Values estimated by a neural network for materials that may not exist (not first-principles results).

- film of LaCd(110) [Pm$\bar{3}$m] on La$_2$TiO$_5$(100) [Pnma]: ML-r2SCAN+rVV10 (remark: this method failed a lab check) ideal work of separation 1.65 J m⁻²
- PtY$_2$Al$_8$ (No. 12): ML-r²SCAN formation energy -0.56 eV/atom